{"formula": "hexagonal AgLa3SiS7", "sg": "#173", "xc": "ML-r²SCAN", "shear sound velocity [km/s]": 2.72}